Crystal, Space group, Case, Theory, Remark, Formation energy with Fermi level at valence band top (charge -1) [eV]
orthorhombic Rb2SnO2S, "Cmcm, no. 63", "oxygen vacancy, in the growth limit that most favours this defect", ML-r2SCAN with HSE06 band edges, further charges may be stable, 4.27
WTe2, R3m, "O on Te's site, in the growth that favours it most", ML-r2SCAN with HSE06 band edges, further charges may be stable, 2.62
rhombohedral GaAlF6, "R-3, no. 148", "vanadium substituting for gallium, in the growth limit that most favours this defect", ML-r2SCAN with HSE06 band edges, further charges may be stable, 7.77
orthorhombic BeHg2Te3, "Cmc2_1, no. 36", "mercury vacancy, in the growth limit that most favours this defect", ML-r2SCAN+rVV10 with HSE06 band edges, further charges may be stable, 1.45
monoclinic P2Al2SeS3, "C2, no. 5", "phosphorus vacancy, in the growth limit that most favours this defect", ML-r2SCAN with HSE06 band edges, further charges may be stable, 3.48
tetragonal MgCdSi2As4, "I-4, no. 82", "hydrogen interstitial defect, in the growth limit that most favours this defect", ML-r2SCAN+rVV10 with HSE06 band edges, further charges may be stable, 2.80
orthorhombic Mg2VN3, "Cmc2_1, no. 36", "hydrogen interstitial defect, in the growth limit that most favours this defect", ML-r2SCAN with HSE06 band edges, further charges may be stable, 4.76
RbSbS2, P-1, "O on S's site, in the growth that favours it most", ML-r2SCAN+rVV10 with HSE06 band edges, further charges may be stable, 3.12
orthorhombic BaAl4O7, "Pmn2_1, no. 31", "manganese substituting for aluminum, in the growth limit that most favours this defect", ML-r2SCAN with HSE06 band edges, further charges may be stable, 4.58
monoclinic AcLaCr2Mo2O15, "P2_1/c, no. 14", "magnesium substituting for molybdenum, in the growth limit that most favours this defect", ML-r2SCAN with HSE06 band edges, further charges may be stable, 7.49
tetragonal BeZnSi2P4, "I-4, no. 82", "cerium substituting for zinc, in the growth limit that most favours this defect", ML-r2SCAN with HSE06 band edges, further charges may be stable, 6.15
orthorhombic ZnBeTe2, "Pmn2_1, no. 31", "manganese substituting for zinc, in the growth limit that most favours this defect", ML-r2SCAN+rVV10 with HSE06 band edges, further charges may be stable, 2.50
cubic RhSbSe, "P2_13, no. 198", "cobalt substituting for selenium, in the growth limit that most favours this defect", ML-r2SCAN with HSE06 band edges, further charges may be stable, 2.74
ZnSiP2, I-42d, "interstitial P, in the growth that favours it most", ML-r2SCAN with HSE06 band edges, further charges may be stable, 4.95
cubic Mg3HgS4, "P-43m, no. 215", "interstitial sulfur, in the growth limit that most favours this defect", ML-r2SCAN+rVV10 with HSE06 band edges, further charges may be stable, 4.72
tetragonal Be2Zn3SeS4, "I-4m2, no. 119", "nitrogen substituting for sulfur, in the growth limit that most favours this defect", ML-r2SCAN with HSE06 band edges, further charges may be stable, 3.18
rhombohedral GeC (germanium carbide), "R3m, no. 160", "interstitial carbon, in the growth limit that most favours this defect", ML-r2SCAN with HSE06 band edges, further charges may be stable, 8.48
tetragonal CuMg2InS4, "I-42m, no. 121", "fluorine substituting for sulfur, in the growth limit that most favours this defect", ML-r2SCAN with HSE06 band edges, further charges may be stable, 3.52
Ba8AgP5, P2221, "Si on P's site, in the growth that favours it most", ML-r2SCAN with HSE06 band edges, further charges may be stable, 1.82
trigonal BVO4, "P3_121, no. 152", "fluorine substituting for oxygen, in the growth limit that most favours this defect", ML-r2SCAN with HSE06 band edges, further charges may be stable, 6.18
hexagonal GaN (gallium nitride), "P6_3mc, no. 186", "tin substituting for gallium, in the growth limit that most favours this defect", ML-r2SCAN with HSE06 band edges, further charges may be stable, 6.57
rhombohedral BaMg3(CO3)4, "R32, no. 155", "hydrogen interstitial defect, in the growth limit that most favours this defect", ML-r2SCAN with HSE06 band edges, further charges may be stable, 5.66
rhombohedral ZnAlSbTe, "R3m, no. 160", "oxygen substituting for tellurium, in the growth limit that most favours this defect", ML-r2SCAN+rVV10 with HSE06 band edges, further charges may be stable, 4.51
orthorhombic MgSiO3 (magnesium metasilicate), "Pbca, no. 61", "phosphorus substituting for silicon, in the growth limit that most favours this defect", ML-r2SCAN with HSE06 band edges, further charges may be stable, 7.51